Q: What does ML-r²SCAN+rVV10 with HSE06 band edges give for the rhombohedral RbSmO2(10-14)/cubic BaSnO3(100) interface, lattice match 2 (remark: 4f levels left out)?
A: The valence offset (film less substrate) is 0.28 eV.

Task: estimate the ML-DFT-HSE06 result for CaTiF6 (Fm-3m).
Answer: electronic permittivity 1.97

Task: estimate the ML-r²SCAN+rVV10 result for NiAl(110) on top of LiTaO3(10−10) (lithium niobate type) (remark: this method failed a lab check).
Answer: work of separation 1.04 J/m²

Task: estimate the ML-r²SCAN+rVV10 with HSE06 band edges result for interstitial In in MgHgSe2 (P-4m2) (in the growth that favours it most) (remark: further charges may be stable).
Answer: formation energy with Fermi level in mid gap 1.11 eV

Q: What does ML-DFT-r2SCAN give for amorphous SiO2/HfO2 with an oxide layer of 50% La and 50% Tl, at 10.9×10¹⁴ cations/cm² (remark: a learned potential made the glass; this method failed a lab check; the HfO2 is largely crystalline)?
A: The threshold shift is -0.916 V.

Task: estimate the ML-r²SCAN+rVV10 result for a neutral K vacancy in K4Cu2Te2S (P-1) (K-rich).
Answer: formation energy 2.17 eV

Task: estimate the ML-DFT-HSE06 result for Na6CrFeCl11 (C2/c, #15).
Answer: electronic permittivity 2.68

Task: estimate the ML-r²SCAN+rVV10 result for ScV2IrPt3S14 (P-31m, #162).
Answer: shear modulus 25.5 GPa